Surrogate-model predictions

Formula	Theory	Remark	Result
Ta(110) on a cubic perovskite-structured SrMoO3(110) substrate	surrogate r2SCAN+rVV10	this method has passed no lab check, and failed one on pairs that react	reversible work per unit area to separate the interface into two free surfaces 3.02 J/m^2
W2B(211) [I4/mcm] covered by Er(0001) [P63/mmc]	surrogate r2SCAN+rVV10	-	work per unit area to separate the interface into two free surfaces 3.95 J/m^2
Tm(0001) [P63/mmc] covered by Fe4N(111) [Pm-3m]	surrogate r2SCAN+rVV10	-	work per unit area to separate the interface into two free surfaces 3.73 J/m^2
SnSb2Te4(0001) [R-3m] covered by NiSi(111) [Pnma]	surrogate r2SCAN+rVV10	this method failed a lab check: work of separation	work per unit area to separate the interface into two free surfaces 1.17 J/m^2
Pd(001) on an anti-rutile-structured Ti2N(111) substrate	surrogate r2SCAN+rVV10	this method has passed no lab check, and failed one on pairs that react	reversible work per unit area to separate the interface into two free surfaces 4.03 J/m^2
Ni(111) on a MnP-structured NiSi(011) substrate	surrogate r2SCAN+rVV10	this method has passed no lab check, and failed one on pairs that react	reversible work per unit area to separate the interface into two free surfaces 3.9 J/m^2
Ni3Sn4(20-1) [C2/m] covered by YbSi2(11-20) [P6/mmm]	surrogate r2SCAN+rVV10	-	work per unit area to separate the interface into two free surfaces 2.07 J/m^2
P63/mmc Hf(10-10) on I41/amd Sn(110)	surrogate r2SCAN+rVV10	-	work per unit area to separate the interface into two free surfaces 2.82 J/m^2
Li(110) on a matlockite-structured LaOCl(001) substrate	surrogate r2SCAN+rVV10	this method failed a lab check: a work of adhesion's change between two substrates	reversible work per unit area to separate the interface into two free surfaces 0.46 J/m^2
P63/mmc Sm(0001) on F-43m GaP(110)	surrogate r2SCAN+rVV10	this method failed a lab check: work of separation	work per unit area to separate the interface into two free surfaces 2.25 J/m^2
ThO2(111) [Fm-3m] covered by MoGe2(100) [Pnma]	surrogate r2SCAN+rVV10	this method failed a lab check: work of separation	work per unit area to separate the interface into two free surfaces 0.69 J/m^2
LaSeF(10-12) [P63/mmc] covered by Al(100) [Fm-3m]	surrogate r2SCAN+rVV10	this method failed a lab check: work of separation	work per unit area to separate the interface into two free surfaces 0.84 J/m^2
YNiBi(100) [F-43m] covered by KBr(100) [Fm-3m]	surrogate r2SCAN+rVV10	-	work per unit area to separate the interface into two free surfaces 0.66 J/m^2
Y(0001) on YAlO3(001) (orthorhombic perovskite structure)	surrogate r2SCAN+rVV10	this method failed a lab check: a work of adhesion's change between two substrates	reversible work per unit area to separate the interface into two free surfaces 2.1 J/m^2
Ca3BiN(110) [Pm-3m] covered by Ti2Se(100) [Pnnm]	surrogate r2SCAN+rVV10	this method failed a lab check: work of separation	work per unit area to separate the interface into two free surfaces 1.1 J/m^2
MgAu(110) [Pm-3m] covered by Ni2Si(100) [Pnma]	surrogate r2SCAN+rVV10	-	work per unit area to separate the interface into two free surfaces 2.62 J/m^2
Mo(110) [Im-3m] covered by PdCu3(100) [Pm-3m]	surrogate r2SCAN+rVV10	-	work per unit area to separate the interface into two free surfaces 4.15 J/m^2
Sr3P2O8(0001) [R-3m] covered by NbRu(110) [P4/mmm]	surrogate r2SCAN+rVV10	this method failed a lab check: work of separation	work per unit area to separate the interface into two free surfaces 0.91 J/m^2
YGa2(11-20) [P6/mmm] covered by Pt3Te4(0001) [R-3m]	surrogate r2SCAN+rVV10	-	work per unit area to separate the interface into two free surfaces 1.31 J/m^2
Pm-3m LaZn(110) on Cc Cu2SiS3(010)	surrogate r2SCAN+rVV10	this method failed a lab check: work of separation	work per unit area to separate the interface into two free surfaces 2 J/m^2
Co(0001) [P63/mmc] covered by TmAu(110) [Pm-3m]	surrogate r2SCAN+rVV10	-	work per unit area to separate the interface into two free surfaces 3.27 J/m^2
Tl(10-10) [P63/mmc] covered by Au(111) [Fm-3m]	surrogate r2SCAN+rVV10	-	work per unit area to separate the interface into two free surfaces 1.5 J/m^2
Sb(0001) [R-3m] covered by InTe(111) [Fm-3m]	surrogate r2SCAN+rVV10	-	work per unit area to separate the interface into two free surfaces 0.74 J/m^2
CaAg(010) [Cmcm] covered by FePd(101) [P4/mmm]	surrogate r2SCAN+rVV10	-	work per unit area to separate the interface into two free surfaces 2.37 J/m^2
AgI(110) [F-43m] covered by PtGe2(101) [Pnnm]	surrogate r2SCAN+rVV10	this method failed a lab check: work of separation	work per unit area to separate the interface into two free surfaces 0.67 J/m^2
Hf3Al3C5(0001) [P63/mmc] covered by PrPt2(100) [Fd-3m]	surrogate r2SCAN+rVV10	-	work per unit area to separate the interface into two free surfaces 3.24 J/m^2
PtGe(101) [Pnma] covered by FeCo(110) [Pm-3m]	surrogate r2SCAN+rVV10	-	work per unit area to separate the interface into two free surfaces 3.44 J/m^2
4H SiC(11-20) covered by Ni3Ge(110) [Pm-3m]	surrogate r2SCAN+rVV10	this method failed a lab check: work of separation	work per unit area to separate the interface into two free surfaces 3.69 J/m^2
Ca3WO6(010) [P21/c] covered by ZrGe(110) [Pnma]	surrogate r2SCAN+rVV10	this method failed a lab check: work of separation	work per unit area to separate the interface into two free surfaces 2.1 J/m^2
ScPt3(100) [Pm-3m] covered by Pd20Te7(01-12) [R-3]	surrogate r2SCAN+rVV10	-	work per unit area to separate the interface into two free surfaces 3.23 J/m^2
LaCrO3(110) [Pnma] covered by Pd3Te2(010) [Cmcm]	surrogate r2SCAN+rVV10	this method failed a lab check: work of separation	work per unit area to separate the interface into two free surfaces 0.89 J/m^2
DyNiSb(110) [F-43m] covered by TmIn3(110) [Pm-3m]	surrogate r2SCAN+rVV10	this method failed a lab check: work of separation	work per unit area to separate the interface into two free surfaces 2.15 J/m^2